Compound & Space group & Case & Method & Remark & Result \\
\hline
Ag1 Al3 Be3 Cu2 Se9 & P-1, No. 2 & Cu on the Al site, in the growth that favours it most & ML-r2SCAN with HSE06 band edges & further charges may be stable & formation energy with the Fermi level at midgap -0.27 eV \\
magnesium potassium phosphate & Pna2$_{1}$, No. 33 & Al substitutional on Mg, in the growth that favours it most & ML-r2SCAN with HSE06 band edges & further charges may be stable & formation energy with the Fermi level at midgap -0.56 eV \\
ordered Mg$_{0.75}$Zn$_{0.25}$S & P-43m, No. 215 & vacancy on the Mg sublattice, in the growth that favours it most & ML-r2SCAN with HSE06 band edges & further charges may be stable & formation energy with the Fermi level at midgap 1.94 eV \\
Ga1 In2 S18 Sc6 Sm3 & Cmc2$_{1}$, No. 36 & vacancy on the Ga sublattice, in the growth that favours it most & ML-r2SCAN with HSE06 band edges & further charges may be stable & formation energy with the Fermi level at midgap 1.83 eV \\
magnesium selenide & P6$_{3}$mc, No. 186 & F substitutional on Se, in the growth that favours it most & ML-r2SCAN with HSE06 band edges & further charges may be stable & formation energy with the Fermi level at midgap 0.92 eV \\
germanium(II) sulfide & Pnma, No. 62 & P substitutional on S, in the growth that favours it most & ML-r2SCAN+rVV10 with HSE06 band edges & further charges may be stable & formation energy with the Fermi level at midgap 0.48 eV \\
P4 Si1 Sn1 Zn2 & I-4, No. 82 & Na substitutional on Zn & an ML model of the study of a defect (r2SCAN, against HSE06's band edges) & further charges may be stable & ΔH$_{f}$ of the defect at E$_{F}$ = E$_{VBM}$ + E$_{g}$/2 in its most favorable growth limit 1.22 eV \\
Mo2 O11 V2 & Cm, No. 8 & vacancy on the Mo sublattice, in the growth that favours it most & ML-r2SCAN with HSE06 band edges & further charges may be stable & formation energy with the Fermi level at midgap 6.03 eV \\
Be1 Mg2 Se3 & Cmc2$_{1}$, No. 36 & vanadium substitutional on Be, in the growth that favours it most & ML-r2SCAN+rVV10 with HSE06 band edges & further charges may be stable & formation energy with the Fermi level at midgap 1.08 eV \\
LiAlCl4 & P21/c & interstitial H & an ML model of the study of a defect (r2SCAN, against HSE06's band edges) & further charges may be stable & ΔH$_{f}$ of the defect at E$_{F}$ = E$_{VBM}$ + E$_{g}$/2 in its most favorable growth limit 2.19 eV \\
Ge1 O3 Rb1 Tl1 & P-1, No. 2 & H substitutional on O, in the growth that favours it most & ML-r2SCAN with HSE06 band edges & further charges may be stable & formation energy with the Fermi level at midgap 1.10 eV \\
Ba2 O6 Sn1 Zr1 & P2$_{1}$/c, No. 14 & vacancy on the Ba sublattice & an ML model of the study of a defect (r2SCAN, against HSE06's band edges, with one trapped carrier's self-interaction removed) & further charges may be stable & ΔH$_{f}$ of the defect at E$_{F}$ = E$_{VBM}$ + E$_{g}$/2 in its most favorable growth limit -0.06 eV \\
Li7 O6 Ta1 & R3, No. 146 & F substitutional on O, in the growth that favours it most & ML-r2SCAN with HSE06 band edges & further charges may be stable & formation energy with the Fermi level at midgap -0.33 eV \\
Li2 Nb1 O6 Sb1 & R3, No. 146 & Li on the Sb site, in the growth that favours it most & ML-r2SCAN with HSE06 band edges & further charges may be stable & formation energy with the Fermi level at midgap 4.16 eV \\
LaTcO5 & Cmcm & interstitial O, in the growth that favours it most & ML-r2SCAN with HSE06 band edges & further charges may be stable & formation energy with the Fermi level at midgap 2.04 eV \\
In2WO6 & P212121 & interstitial H & an ML model of the study of a defect (r2SCAN, against HSE06's band edges, with one trapped carrier's self-interaction removed) & further charges may be stable & ΔH$_{f}$ of the defect at E$_{F}$ = E$_{VBM}$ + E$_{g}$/2 in its most favorable growth limit -0.49 eV \\